A fitted model's guesses for known or invented materials:

Calculations on the amorphous Sn0.4Ti0.6O2–GaN interface with ML-r²SCAN with hybrid band edges (remark: a learned potential made the glass; this method failed a lab check) yield an electron barrier of 0.4 eV.
Calculations on the amorphous HfN0.52O1.22–InGaP2 interface with ML-r²SCAN with hybrid band edges (remark: a learned potential made the glass; this method failed a lab check) yield an electron barrier of 1.4 eV.
Calculations on amorphous Ti0.7Al0.3O1.85 on Si with ML-r²SCAN with hybrid band edges (remark: a learned potential made the glass; this method failed a lab check) yield an electron barrier of 0.2 eV.
With ML-r²SCAN with hybrid band edges, we obtain for the amorphous Y0.8Ti0.2O1.6–Ge interface (remark: a learned potential made the glass; this method failed a lab check) an electron barrier of 2.4 eV.
Calculations on amorphous Al0.9Pr0.1O1.5 on GaAs with ML-r²SCAN with hybrid band edges (remark: a learned potential made the glass; this method failed a lab check; 4f levels left out) yield an electron barrier of 2.3 eV.
Calculations on the amorphous Ta0.8Si0.2O2.06N0.23–ML MoSe2 interface with ML-r²SCAN with hybrid band edges (remark: a learned potential made the glass; this method failed a lab check) yield an electron barrier of 0.6 eV.
Calculations on the amorphous Al0.7Ga0.3O1.5–Si interface with ML-r²SCAN with hybrid band edges (remark: a learned potential made the glass; this method failed a lab check) yield an electron barrier of 0.7 eV.
With ML-r²SCAN with hybrid band edges, we obtain for the amorphous Al0.5Ta0.5O1.22N0.52–GaN interface (remark: a learned potential made the glass; this method failed a lab check) an electron barrier of 1.1 eV.
With ML-r²SCAN with hybrid band edges, we obtain for the amorphous Mg0.6Hf0.4O1.4–SiGe interface (remark: a learned potential made the glass; this method failed a lab check) an electron barrier of 2.1 eV.
With ML-r²SCAN with hybrid band edges, we obtain for the amorphous Tm0.9Al0.1O1.5–GaN interface (remark: a learned potential made the glass; this method failed a lab check; 4f levels left out) an electron barrier of 1.5 eV.
Calculations on the amorphous Al0.8B0.2O1.5–InSb interface with ML-r²SCAN with hybrid band edges (remark: a learned potential made the glass; this method failed a lab check) yield an electron barrier of 3.8 eV.
With ML-r²SCAN with hybrid band edges, we obtain for the amorphous NdN0.27O1.09–4H-SiC interface (remark: a learned potential made the glass; this method failed a lab check; 4f levels left out) an electron barrier of -0.4 eV.
Calculations on the amorphous ScN0.39O0.91–ML WS2 interface with ML-r²SCAN with hybrid band edges (remark: a learned potential made the glass; this method failed a lab check) yield an electron barrier of 2.0 eV.
With ML-r²SCAN with hybrid band edges, we obtain for the amorphous Ge0.6Al0.4O1.8–ML WSe2 interface (remark: a learned potential made the glass; this method failed a lab check) an electron barrier of 0.1 eV.
With ML-r²SCAN with hybrid band edges, we obtain for the amorphous Zr0.7Sr0.3O1.7–ML WSe2 interface (remark: a learned potential made the glass; this method failed a lab check) an electron barrier of 2.3 eV.
Calculations on the amorphous Er0.5Si0.5N1.17–ML WSe2 interface with ML-r²SCAN with hybrid band edges (remark: a learned potential made the glass; this method failed a lab check; 4f levels left out) yield an electron barrier of 1.4 eV.
Calculations on the amorphous Hf0.7Ta0.3O2.15–3C-SiC interface with ML-r²SCAN with hybrid band edges (remark: a learned potential made the glass; this method failed a lab check) yield an electron barrier of 1.9 eV.
Calculations on the amorphous Hf0.9Sr0.1O1.9–InP interface with ML-r²SCAN with hybrid band edges (remark: a learned potential made the glass; this method failed a lab check) yield an electron barrier of 2.7 eV.
Calculations on amorphous Mg0.9Al0.1O1.05 on GaN with ML-r²SCAN with hybrid band edges (remark: a learned potential made the glass; this method failed a lab check) yield an electron barrier of 1.1 eV.
Calculations on the amorphous Y0.8Zr0.2O0.97N0.42–ML WS2 interface with ML-r²SCAN with hybrid band edges (remark: a learned potential made the glass; this method failed a lab check) yield an electron barrier of 2.5 eV.
Calculations on amorphous In0.9Zr0.1O1.55 on monolayer WSe2 with ML-r²SCAN with hybrid band edges (remark: a learned potential made the glass; this method failed a lab check) yield an electron barrier of -1.3 eV.
Calculations on the amorphous Al0.5B0.5O1.29N0.14–GaSb interface with ML-r²SCAN with hybrid band edges (remark: a learned potential made the glass; this method failed a lab check) yield an electron barrier of 3.2 eV.
Calculations on amorphous Si0.9Sc0.1O1.67N0.19 on GaN with ML-r²SCAN with hybrid band edges (remark: a learned potential made the glass; this method failed a lab check) yield an electron barrier of 3.8 eV.
With ML-r²SCAN with hybrid band edges, we obtain for the amorphous In0.6Sc0.4O1.29N0.14–GaN interface (remark: a learned potential made the glass; this method failed a lab check) an electron barrier of -0.7 eV.